Estimated by a model fitted to DFT

With estimated r2SCAN+rVV10, we obtain for C2/m Ni3Sn4(001) on I4/mcm BaTe2(101) (remark: this method failed a lab check: work of separation) an ideal work of separation (W_sep) of 1.04 J/m2.

Calculations on P213 CoSi(100) on Fm-3m PbS(100) with estimated r2SCAN+rVV10 (remark: this method failed a lab check: work of separation) yield an ideal work of separation (W_sep) of 1.46 J/m2.

Calculations on Pnma PtSi(011) on P6/mmm YGa2(10-11) with estimated r2SCAN+rVV10 yield an ideal work of separation (W_sep) of 2.1 J/m2.

With estimated r2SCAN+rVV10, we obtain for Pnma NiSi(001) on P-3m1 PdTe2(0001) an ideal work of separation (W_sep) of 1.42 J/m2.

Calculations on a Ce(001)/Ti-terminated Ti₂SC(0001) (211 MAX structure) stack with estimated r2SCAN+rVV10 (remark: this method has passed no lab check, and failed one on pairs that react) yield a separation work of 2.81 J/m2.

Calculations on cubic ZnS(100)/rhombohedral SbI₃(101̄1) with estimated r2SCAN+rVV10 yield an ideal work of separation (W_sep) of 0.38 J/m2.

Calculations on tetragonal Mo₂N(001)/tetragonal Mn₂Au(001) with estimated r2SCAN+rVV10 yield an ideal work of separation (W_sep) of 3.04 J/m2.

Calculations on hexagonal Lu(0001)/cubic MgPd(111) with estimated r2SCAN+rVV10 yield an ideal work of separation (W_sep) of 3.44 J/m2.

With estimated r2SCAN+rVV10, we obtain for an AgMg(110)/Si₃N₄(101̄0) (β-silicon nitride structure) stack (remark: this method failed its lab check) a separation work of 1.7 J/m2.

With estimated r2SCAN+rVV10, we obtain for cubic CuAu₃(100)/rhombohedral PtTe(0001) an ideal work of separation (W_sep) of 1.41 J/m2.

With estimated r2SCAN+rVV10, we obtain for cubic TiN(100)/hexagonal Zr₂InN(101̄0) an ideal work of separation (W_sep) of 1.23 J/m2.

With estimated r2SCAN+rVV10, we obtain for orthorhombic Ta₅B₆(010)/cubic SrHg(110) an ideal work of separation (W_sep) of 2.61 J/m2.

Calculations on cubic BeSe(110)/monoclinic Ga₄GeO₈(201̄) with estimated r2SCAN+rVV10 yield an ideal work of separation (W_sep) of 0.71 J/m2.

Calculations on cubic PrCd(100)/hexagonal Zr₅Al₃C(101̄0) with estimated r2SCAN+rVV10 yield an ideal work of separation (W_sep) of 2.36 J/m2.

Calculations on cubic TiIr₃(110)/orthorhombic NiSb₂(010) with estimated r2SCAN+rVV10 yield an ideal work of separation (W_sep) of 3.26 J/m2.

With estimated r2SCAN+rVV10, we obtain for cubic Ni(111)/cubic C(100) (remark: this method failed a lab check: work of separation) an ideal work of separation (W_sep) of 3.97 J/m2.

Calculations on tetragonal Mo₅Ge₃(110)/cubic NdTe(100) with estimated r2SCAN+rVV10 yield an ideal work of separation (W_sep) of 1.83 J/m2.

Calculations on hexagonal Re(101̄0)/orthorhombic Fe₃Al₂Si₄(021) with estimated r2SCAN+rVV10 yield an ideal work of separation (W_sep) of 4.74 J/m2.

With estimated r2SCAN+rVV10, we obtain for orthorhombic ZrPtGe(001)/tetragonal LaOBr(001) (remark: this method failed a lab check: work of separation) an ideal work of separation (W_sep) of 0.55 J/m2.

Calculations on tetragonal CoPt(100)/trigonal Er₂O₂Se(0001) with estimated r2SCAN+rVV10 (remark: this method failed a lab check: work of separation) yield an ideal work of separation (W_sep) of 1.86 J/m2.

Calculations on hexagonal Ru(0001)/cubic YPt₂(110) with estimated r2SCAN+rVV10 yield an ideal work of separation (W_sep) of 3.68 J/m2.

With estimated r2SCAN+rVV10, we obtain for hexagonal Ti₂GaC(0001)/orthorhombic AlGaN₂(100) [wurtzite (11-20)] (remark: this method failed a lab check: work of separation) an ideal work of separation (W_sep) of 3.65 J/m2.

With estimated r2SCAN+rVV10, we obtain for a Mo(110)/HfGeO₄(112) (scheelite structure) stack (remark: this method failed a lab check: a work of adhesion's change between two substrates) a separation work of 2.75 J/m2.

Calculations on Im-3m Na(110) on P63mc GaN(11-20) with estimated r2SCAN+rVV10 (remark: this method failed a lab check: work of separation) yield an ideal work of separation (W_sep) of 0.92 J/m2.

With estimated r2SCAN+rVV10, we obtain for cubic ScRh₃(110)/cubic YSe(100) an ideal work of separation (W_sep) of 2.68 J/m2.

With estimated r2SCAN+rVV10, we obtain for cubic TiC(100)/cubic KZnF₃(100) (remark: this method failed a lab check: work of separation) an ideal work of separation (W_sep) of 1.21 J/m2.

Calculations on cubic ZnAl₂O₄(100)/tetragonal ZnSnP₂(100) with estimated r2SCAN+rVV10 yield an ideal work of separation (W_sep) of 1.58 J/m2.

With estimated r2SCAN+rVV10, we obtain for hexagonal HfB₂(0001)/orthorhombic PtSi(101) an ideal work of separation (W_sep) of 4.64 J/m2.

With estimated r2SCAN+rVV10, we obtain for monoclinic HfTe₃(001)/cubic SrTiO₃(100) (remark: this method failed a lab check: work of separation) an ideal work of separation (W_sep) of 0.54 J/m2.

With estimated r2SCAN+rVV10, we obtain for cubic PtAs₂(100)/cubic AlSb(100) an ideal work of separation (W_sep) of 1.53 J/m2.

Calculations on I4/m Ti5Se4(100) on P-3m1 ZrTe2(0001) with estimated r2SCAN+rVV10 yield an ideal work of separation (W_sep) of 0.4 J/m2.

With estimated r2SCAN+rVV10, we obtain for an Ir(111)/HfGeO₄(112) (scheelite structure) stack (remark: this method failed a lab check: a work of adhesion's change between two substrates) a separation work of 1.78 J/m2.